Estimates from a network trained on simulations for real and hypothetical materials

SrCo9Pd4 (No. 140) / ML-DFT-r2SCAN / resistivity at 300 K 13.1 μΩ cm
interface between Cr(110) and MgTiO3(0001) (ilmenite type) / ML-r2SCAN+rVV10 with HSE06 band edges / electron barrier 0.70 eV
Ca3Au3NbSi2O14 (No. 150), migration of the Ca vacancy, ion charge: 2, path: the easiest / ML-HSE06 on a learned potential's paths / migration barrier 1.39 eV
interface between Nb3Sn and Ge(110) / ML-r2SCAN with HSE06 band edges (remark: this method failed a lab check) / electron barrier 0.52 eV
C24H28Ni2 (No. 2), Vac_Ni defect / ML-r2SCAN with HSE06 band edges (remark: further charges may be stable) / transition level above valence band (0/-1) 1.97 eV
junction between Ge0.875Si0.125 and Zn0.875Cd0.125S0.75Te0.25 (substrate: Zn0.875Cd0.125Se(001)) / ML-HSE06 with spin–orbit coupling (remark: this method failed a lab check) / electron barrier from the first layer into the second 0.09 eV
K5Li5Sn6N6O6 (No. 187) / ML-DFT-HSE06 / predicted band gap 2.15 eV
non-crystalline Sn-W-In-O (cation ratio Sn:W:In = 73:17:10) / ML-DFT-r2SCAN (remark: a learned potential made the glass) / static dielectric constant 14.7
non-crystalline Hf16.1La9.5Zr8.3Mg7.4O35.2N23.5 / ML-DFT-r2SCAN (remark: a learned potential made the glass) / static dielectric constant 23.4
RaF7 (P-1) / ML-DFT-HSE06 / predicted band gap 3.12 eV
amorphous SiO2/HfO2 with an oxide layer of 75% Sc and 25% V / ML-DFT-r2SCAN (remark: a learned potential made the glass; this method failed a lab check; the HfO2 is largely crystalline) / threshold shift -0.151 V
SrAg2 (Imma), (11-22) surface / ML-DFT-r2SCAN / work function 2.96 eV